Estimates, from a fitted model

# ML-estimated highest phonon frequency [cm⁻¹]; ML-estimated shear modulus G [gigapascals]; ML-estimated thermal conductivity [W/m·K]
Li3Cd2Te3Se5: 292, 14.3, 0.97
TiCoTe3 (space group R-3c, rhombohedral): 266, 23.7, 1.38
La0.75Pr0.25Br3: 178, 13.1, 0.63
MnSi3: 480, 116, 8.3
Cs1.96K0.04MnF6: 613, 7.1, 1.02
NdIO: 451, 23.1, 2.86
SrAg3F5: 371, 14.2, 0.80
MoSe3: 361, 21.6, 5.0
VCl4F: 700, 5.7, 1.15
PrP2Rb2CO6 (space group C2/m, monoclinic): 1367, 22.4, 1.45
CsTeF3: 483, 9.3, 0.77
Al6Co21P2: 419, 67, 10.2
FeNi2H6: 1484, 63, 20.0
ZnGa2OSe3: 523, 27.8, 2.36
Fe0.24Al0.24Ga1.46In0.06O3 (space group C2/m, monoclinic): 809, 79, 5.3
SrHf3Bi2S10: 357, 25.3, 0.89